Machine-learning estimates:

## PdIr2HfMg2 (space group P4/mmm)
ML-r2SCAN results
bulk resistivity at room temperature: 7.4 micro-ohm cm

## Ir7Mg4Sb6 (space group Im-3m)
ML-PBEsol with spin–orbit coupling results
bulk resistivity at room temperature: 83 micro-ohm cm

## NbAs4 (space group I4/m)
ML-PBEsol results
bulk resistivity at room temperature: 55 micro-ohm cm

## AgCu6Mn2Ca2Ge (space group P1)
ML-r2SCAN results
bulk resistivity at room temperature: 36.8 micro-ohm cm

## FeB-type thorium monosilicide
ML-r2SCAN results
bulk resistivity at room temperature: 60 micro-ohm cm

## Ti3B3PdRh4 (space group Pm)
ML-PBEsol results
bulk resistivity at room temperature: 75 micro-ohm cm

## AlBeY (space group P63/mmc)
ML-PBEsol results
bulk resistivity at room temperature: 26.8 micro-ohm cm

## Zr2TiC3 (space group C2/m)
ML-r2SCAN results
bulk resistivity at room temperature: 17.3 micro-ohm cm

## AgPd2Y5 (space group I4/mcm)
ML-r2SCAN results
bulk resistivity at room temperature: 143 micro-ohm cm

## thorium dinitride (space group P6/mmm)
ML-PBEsol with spin–orbit coupling results
bulk resistivity at room temperature: 29.1 micro-ohm cm

## Au4Zn (space group I4/m)
ML-PBEsol results
bulk resistivity at room temperature: 5.5 micro-ohm cm

## TlBi2 (space group P-1)
ML-r2SCAN results
bulk resistivity at room temperature: 72 micro-ohm cm

## Zn6Ni6Ce (space group Immm)
ML-r2SCAN results
bulk resistivity at room temperature: 30.6 micro-ohm cm

## Cu3Sc (space group Pmmn)
ML-r2SCAN results
bulk resistivity at room temperature: 16.6 micro-ohm cm

## YIrGa3 (space group I4mm)
ML-r2SCAN results
bulk resistivity at room temperature: 27.3 micro-ohm cm

## Pt5SbSe3 (space group P21)
ML-r2SCAN results
bulk resistivity at room temperature: 45.4 micro-ohm cm

## Au24Al12CaSr2 (space group I4/mmm)
ML-PBEsol results
bulk resistivity at room temperature: 23.5 micro-ohm cm

## Ca3B4O (space group P4/mmm)
ML-r2SCAN results
bulk resistivity at room temperature: 31.6 micro-ohm cm

## NbTiY2AsP (space group P4mm)
ML-r2SCAN results
bulk resistivity at room temperature: 31.5 micro-ohm cm

## Ca2AgAu (space group Fm-3m)
ML-r2SCAN results
bulk resistivity at room temperature: 11.6 micro-ohm cm

## Hf31CrN16 (space group Pm)
ML-r2SCAN results
bulk resistivity at room temperature: 80 micro-ohm cm

## PdAs3 (space group Im-3)
ML-r2SCAN results
bulk resistivity at room temperature: 68 micro-ohm cm

## Mo4Nb7Ti (space group P-3m1)
ML-r2SCAN results
bulk resistivity at room temperature: 23.4 micro-ohm cm

## Y4MnGe8 (space group Pmm2)
ML-PBEsol results
bulk resistivity at room temperature: 62 micro-ohm cm